Estimated by a model fitted to DFT

SiC (P63mc), vanadium migration by the vacancy mechanism, 4H, on C's site, paired with a vacancy of C, charge +1 by ML-estimated hybrid DFT (HSE06) => migration barrier 5.12 eV
HfO2 (Pca21), F incorporated on the O sublattice paired with an interstitial Fe atom (F_O–Fe_i) by ML-estimated hybrid DFT (HSE06) => binding energy for neutral pair from neutral constituents (energy cost of separating the pair) 0.65 eV